In place of calculations or measurements, all entries below give a machine-learned model's estimate of what the named method would yield. Some random noise has been added.

In ML-estimated HSE06, the binding energy associated with substitutional Ta on the Hf site in the first coordination shell of one S atom in place of a host O atom in monoclinic HfO2 (remark: all defects neutral) is -0.2 eV.
The stepwise interstitial binding energy for the complex formed when interstitial Na joins the dopant-decorated vacancy N2V in silicon (remark: all defects neutral), according to ML-estimated HSE06, is 3.8 eV.
Estimated neutral binding energy (referenced to the two isolated neutral defects, positive if pairing is favoured) for B at a site normally held by Mo paired with an adsorbed Li atom at nearest-neighbour distance in monolayer MoS2 (ML-estimated HSE06): 2.06 eV.
In the ML-estimated HSE06 description of the first-neighbour pair formed by N occupying one O site and Zr at an interstitial site in ZnO, the neutral-state binding energy is 2.33 eV.
The ML-estimated HSE06 number for the neutral binding energy (referenced to the two isolated neutral defects, positive if pairing is favoured) of La at a site normally held by Ge directly beside the Cr interstitial in germanium is 2.26 eV.
The entry for a pair of adjacent defects in Al2O3 (C2/m) comprising a single N atom replacing O and interstitial B records the ML-estimated HSE06 binding energy (neutral pair relative to its separate neutral parts, positive if bound) as 6.1 eV.
The predicted interfacial dopant segregation energy for one Hf atom in an interstitial position at the junction of amorphous Ta0.8Zr0.2O2.4 and SiGe3(001) (remark: an idealized interface; a learned potential made the glass), using ML-estimated r2SCAN, is about -6.7 eV.
We consider the interface between Ir(111) and PtCoO2(01-12) (delafossite structure) containing 4.3 atoms of F per square nanometre (remark: this method has passed no lab check, and failed one on pairs that react), for which the ML-estimated r2SCAN+rVV10 relaxed work of adhesion is 1.2 J/m2.
Applied to the HfN/Si(110) heterointerface hosting the Mo_i defect (remark: an idealized interface), ML-estimated r2SCAN gives the dopant segregation energy (positive if the dopant prefers the semiconductor interior to every interface site) as -1.00 eV.
The ML-estimated HSE06 data give the pair binding energy (neutral charge states, negative if unbound) for interstitial Cu adjacent to an extra B atom between lattice sites in θ-Al2O3 as about 0.8 eV.
In the case of B-ended aluminium diboride-type MgB2(10-14) covered first with H at a coverage of 1/3 ML and then with Cu(111) (remark: this method has passed no lab check, and failed one on pairs that react), the relaxed work of separation from ML-estimated r2SCAN+rVV10 is about 1.73 J/m².
ML-estimated HSE06 predicts the neutral-pair binding energy (positive when the pair is more stable than its separate neutral parts) for a pair of adjacent defects in silicon comprising an extra Cr atom between lattice sites and a single Li interstitial to be 0.7 eV.
For reference, the ML-estimated r2SCAN+rVV10 relaxed work of separation (impurity left on the energetically preferred surface) for NiAl(110) bonded to CrB-type VB(101) with Cr at 8.9 atoms per nm² in between (remark: this method has passed no lab check, and failed one on pairs that react) is 4.0 J/m².
If you need the binding energy for the first-neighbour pair formed by Na on the Zn sublattice and a single Li interstitial in zinc-blende ZnTe (remark: all defects neutral), ML-estimated HSE06 gives about 2.46 eV.
Question: For Pt(111)/Ni2B(101) (CuAl2 structure) with an amount of C equivalent to 1/3 ML between film and substrate (remark: not checked against measurements), what is the relaxed work of separation (impurity left on the energetically preferred surface) in ML-estimated r2SCAN? Answer: 2.5 J/m2.
For the interstitial binding energy (relative to the existing neutral cluster and a distant neutral interstitial, positive if bound) for interstitial S trapped by the vacancy-dopant cluster SeV in germanium, the ML-estimated HSE06 value is 3.2 eV.
For the interface between Ni(111) and TaN(001) (rock salt structure) containing 3/4 ML of Cl (remark: not checked against measurements), the work of separation after relaxation at the ML-estimated r2SCAN level of theory is about 1.6 J/m2.
We consider the B interstitial attached to the vacancy-centred PV cluster in silicon (remark: all defects neutral), for which the ML-estimated HSE06 interstitial trapping energy is about 7.2 eV.
